Values estimated by a neural network for materials that may not exist:

* Sb3S4Cl (No. 142): ML-r²SCAN (remark: without LO-TO splitting) ω_max(Γ) 345 cm^-1
* ScZn2Ge (No. 123): ML-r²SCAN ħω_p 5.98 eV